## C₈H₂₂CeI₃O₃ [P1̄, No. 2]
ML-r2SCAN+rVV10 results
longitudinal sound speed: 2.76 km/s